Estimates, from a fitted model

For each compound: ML-estimated enthalpy of formation [eV/atom]; ML-estimated Debye temperature [K]; ML-estimated compression modulus [gigapascals]; ML-estimated thermal conductivity k [W/(m K)]; ML-estimated rigidity [gigapascals]
strontium tin oxide (Sr3Sn2O3) -2.24 279 55 6.2 30.3
KBCl4 (potassium tetrachloroborate) -1.58 177 10.4 1.11 4.90
barium zinc cobalt arsenide (Ba2Zn4CoAs5) -0.67 270 58 1.17 34.0
Li3Sn2 intermetallic -0.37 273 32.0 19.5 19.3
Fe6Yb2BaCs12O19 -2.07 231 47.2 1.29 18.7
indium lithium aluminum nitride (InLi6Al2N5) -0.88 694 100 4.73 78
Ni2SnO4 [R-3] -1.56 497 190 10.0 75
lithium aluminum mercury oxide (Li3AlHg2O5) -1.83 312 83 2.11 37.4
Y2Tl -0.46 213 59 5.4 28.6
Cs3LiW2O8 [#164] -2.36 188 24.5 1.11 12.1
MgH8I2O4 -1.14 232 18.6 1.33 8.7
MnK3N3O11 -1.10 273 24.4 1.37 10.6
HoAsH5NO5 [#96] -1.49 368 52 1.32 22.5
Dy3Zn intermetallic -0.21 186 47.3 8.0 24.4
Lu2O7Pb2 -2.30 355 168 1.47 75
Y2Ti intermetallic -0.04 267 52 9.3 25.8
vanadium hydride (VH3) -0.06 696 111 25.8 64
NaTe3 -0.39 149 17.9 1.01 9.3
In2Ni intermetallic -0.20 268 94 101 39.7
Sr7Te(BO3)6 -2.94 394 68 1.39 34.2
PbAl2Au intermetallic -0.25 194 80 28.5 25.1
Ba2As2O7 -2.39 299 52 2.01 25.3
VCo2 intermetallic -0.14 463 214 17.2 87
ZnC8N6 0.34 241 17.1 4.47 7.2